Rough figures, taken from calculations and perturbed at random

{"formula": "4H-SiC", "sg": "P6_3mc, hexagonal", "case": "substitutional B on the C site next to substitutional O on the C site (B(C)–O(C))", "xc": "approximate HSE06", "(1+/0) thermodynamic transition level above the valence band edge [eV]": 1.94}
{"formula": "monoclinic ZrO2", "sg": "P21/c", "case": "Ge on Zr's site next to Ti on Zr's site", "xc": "approximate HSE06", "(0/2-) thermodynamic transition level above the valence band edge [eV]": 3.25}
{"formula": "hexagonal La2O3", "sg": "P-3m1", "case": "N on O's site next to Sr on La's site", "xc": "approximate HSE06", "remark": "the host may rearrange around N_O–Sr_La(+1)", "(1+/1-) thermodynamic transition level above the valence band edge [eV]": 1.84}
{"formula": "wurtzite AlN", "sg": "P6_3mc, hexagonal", "case": "substitutional Mg on the Al site next to H at an interstitial site (Mg(Al)–H(i))", "xc": "approximate HSE06", "(0/2-) thermodynamic transition level above the valence band edge [eV]": 4.3}
{"formula": "cubic Sc2O3", "sg": "Ia-3, cubic", "case": "substitutional Al on the Sc site next to substitutional Zr on the Sc site (Al(Sc)–Zr(Sc))", "xc": "approximate HSE06", "(1+/0) thermodynamic transition level above the valence band edge [eV]": 5.32}
{"formula": "sinoite (Si2N2O)", "case": "substitutional B on the Si site next to substitutional F on the O site (B(Si)–F(O))", "xc": "approximate HSE06", "remark": "B_Si–F_O(-2) is lower with its parts further apart; the host may rearrange around B_Si–F_O(-2)", "(0/2-) thermodynamic transition level above the valence band edge [eV]": 5.42}
{"formula": "wurtzite BeO", "case": "substitutional B on the Be site next to a Be vacancy (B(Be)–V(Be))", "xc": "approximate HSE06", "(0/1-) thermodynamic transition level above the valence band edge [eV]": 1.64}
{"formula": "2H-MoS2", "sg": "P6_3/mmc, hexagonal", "case": "molybdenum–sulfur divacancy (V(Mo)–V(S))", "xc": "approximate HSE06", "remark": "v_Mo–v_S(-3) may not be converged", "(2-/3-) thermodynamic transition level above the valence band edge [eV]": 1.72}
{"formula": "β-Si3N4", "sg": "P63/m", "case": "O on N's site next to a vacancy of N", "xc": "approximate HSE06", "(0/1-) thermodynamic transition level above the valence band edge [eV]": 3.87}
{"formula": "alpha-Al2O3", "sg": "R-3c, rhombohedral", "case": "substitutional La on the Al site next to substitutional Zr on the Al site (La(Al)–Zr(Al))", "xc": "approximate HSE06", "remark": "some electrons of La_Al–Zr_Al(-2) may be the host's own", "(1-/2-) thermodynamic transition level above the valence band edge [eV]": 7.92}
{"formula": "monoclinic HfO2", "sg": "P21/c", "case": "Ba on Hf's site next to Mg on Hf's site", "xc": "approximate HSE06", "remark": "the host may rearrange around Ba_Hf–Mg_Hf(-2)", "(2-/4-) thermodynamic transition level above the valence band edge [eV]": 2.01}
{"formula": "tetragonal TiSrO3", "sg": "I4/mcm, tetragonal", "case": "substitutional Mg on the Ti site next to substitutional Sc on the Ti site (Mg(Ti)–Sc(Ti))", "xc": "approximate HSE06", "remark": "sensitive to the host's soft mode; the perfect host can distort, which the reference lacks; Mg_Ti–Sc_Ti(0) has rearranged away from the named sites; the host may rearrange around Mg_Ti–Sc_Ti(0); Mg_Ti–Sc_Ti(-1) has rearranged away from the named sites; the host may rearrange around Mg_Ti–Sc_Ti(-1)", "(0/1-) thermodynamic transition level above the valence band edge [eV]": 0.88}
{"formula": "C-type Y2O3", "case": "substitutional Ca on the Y site next to substitutional F on the O site (Ca(Y)–F(O))", "xc": "approximate HSE06", "remark": "a level of Ca_Y–F_O(-1) may be missing", "(1-/2-) thermodynamic transition level above the valence band edge [eV]": 5.73}
{"formula": "zircon-type HfSiO4", "case": "substitutional Ti on the Hf site next to an O vacancy (Ti(Hf)–V(O))", "xc": "approximate HSE06", "(0/1-) thermodynamic transition level above the valence band edge [eV]": 4.12}
{"formula": "α-quartz SiO2", "sg": "P3_221, trigonal", "case": "substitutional S on the O site next to F at an interstitial site (S(O)–F(i))", "xc": "approximate HSE06", "remark": "S_O–F_i(+3) can rearrange into a lower defect; S_O–F_i(+3) may not be converged; the host may rearrange around S_O–F_i(+3)", "(3+/1+) thermodynamic transition level above the valence band edge [eV]": 0.12}
{"formula": "β-Ga2O3", "sg": "C2/m, monoclinic", "case": "substitutional Hf on the Ga site next to an O vacancy (Hf(Ga)–V(O))", "xc": "approximate HSE06", "remark": "Hf_Ga–v_O(+3) has rearranged away from the named sites", "(3+/1+) thermodynamic transition level above the valence band edge [eV]": 2.74}